Surrogate-model predictions

Q: What does ML-estimated r2SCAN+rVV10 give for SrPd$_2$ (100)/SrSe (100) (remark: this method failed a lab check: work of separation)?
A: The work of separation is 0.97 J/m².